Estimated by a model fitted to DFT

crystal; space group; case; theory; result
cubic cadmium(II) telluride; -; pair made of interstitial oxygen and zinc incorporated on the cadmium sublattice (O_i–Zn_Cd); surrogate HSE06; E_b (Fermi energy at the conduction band edge, energy cost of separating the pair) 0.13 eV
A-lanthanum sesquioxide; -; pair made of interstitial hydrogen and bromine incorporated on the oxygen sublattice (H_i–Br_O); ML-HSE06; E_b ((Br_O-H_i)^{+2} formed from Br_O^{+1} + H_i^{+1}, energy cost of separating the pair) 0.14 eV
alpha-quartz germanium(IV) oxide; P3_121; pair made of a vacant oxygen site and indium incorporated on the germanium sublattice (Va_O–In_Ge); ML-estimated HSE06; E_b ((In_Ge-Va_O)^{-1} formed from In_Ge^{-1} + Va_O^{0}, energy cost of separating the pair) 0.62 eV
rutile tin(IV) oxide; P4_2/mnm; pair made of germanium incorporated on the tin sublattice and aluminum incorporated on the tin sublattice (Ge_Sn–Al_Sn); ML-HSE06; E_b (neutral pair from neutral constituents, energy cost of separating the pair) 0.18 eV
θ-aluminum(III) oxide; -; pair made of interstitial chlorine and beryllium incorporated on the aluminum sublattice (Cl_i–Be_Al); surrogate HSE06; E_b ((Be_Al-Cl_i)^{-1} formed from Be_Al^{-1} + Cl_i^{0}, energy cost of separating the pair) 0.76 eV
monoclinic hafnium(IV) oxide; P2_1/c; pair made of lanthanum incorporated on the hafnium sublattice and copper incorporated on the hafnium sublattice (La_Hf–Cu_Hf); ML-predicted HSE06; E_b ((Cu_Hf-La_Hf)^{-4} formed from Cu_Hf^{-3} + La_Hf^{-1}, energy cost of separating the pair) -0.13 eV
wurtzite gallium mononitride; P6_3mc; pair made of a gallium self-interstitial and phosphorus incorporated on the gallium sublattice (Ga_i–P_Ga); surrogate HSE06; E_b ((P_Ga-Ga_i)^{+1} formed from P_Ga^{0} + Ga_i^{+1}, energy cost of separating the pair) 2.29 eV
alpha-quartz SiO2; P3221; Ge on Si's site next to interstitial Fe; estimated HSE06; E_b ((Ge_Si-Fe_i)^{+2} formed from Ge_Si^{0} + Fe_i^{+2}, energy cost of separating the pair) 0.11 eV